Estimates, from a fitted model

Each compound, then its ML-estimated static relative permittivity
YGdO3 (Pnma), 24
Ta2ZrNiO8, 26
MoLaAgTeO8, 13
Ga0.94Fe0.06F3, 6.3
TaLuS4, 18
HfSrSe3, 34
Sr2CdGe2O7, 10
Ba2O3, 17
PbTi0.3Hf0.7O3, 170
ZnBa2Si2S7, 9
ZnSiTeO6, 11
BaSnSi3Se9, 11
VPPb4O8 (P21/c), 28
EuBa2AsO6, 19
Sr2.85Ba0.15LaNb3O12, 42
Ca2CuGe2O7, 11
ZrSrC3O9, 8